# Learned estimates of DFT results for real and hypothetical materials (not calculations)

formula, method, GB segregation free energy [eV]
N-doped W at 850 K, ML-r2SCAN, -2.77
Nb in Mo at 700 K, ML-r2SCAN, -0.12
S-doped Ir at 400 K, ML-r2SCAN, -1.93
Nb-doped Al at 850 K, ML-r2SCAN, -0.36
N-doped W at 700 K, ML-r2SCAN, -2.81
Al-doped Ta at 750 K, ML-r2SCAN, -0.62
H-doped Al at 850 K, ML-r2SCAN, -0.18
Tc-doped Al at 550 K, ML-r2SCAN, -0.28
Sn-doped Al at 550 K, ML-r2SCAN, -0.67
I-doped Au at 500 K, ML-r2SCAN, -0.73
Ti-doped Ru at 750 K, ML-r2SCAN, -0.28
H-doped Ta at 700 K, ML-r2SCAN, -0.60